- Mo6 Pb1 Se8 [R-3, no. 148]: ML-r2SCAN resistivity times mean free path 55.3 ×10⁻¹⁶ Ω m²
- Ga2 Pt1 Sr6 [P-62m, no. 189]: ML-r2SCAN resistivity times mean free path 39.9 ×10⁻¹⁶ Ω m²
- In1 Ni2 Pr1 [P2/m, no. 10]: ML-r2SCAN resistivity times mean free path 15.6 ×10⁻¹⁶ Ω m²
- Ca2 Cu1 Ge3 [Pmm2, no. 25]: ML-r2SCAN resistivity times mean free path 27.6 ×10⁻¹⁶ Ω m²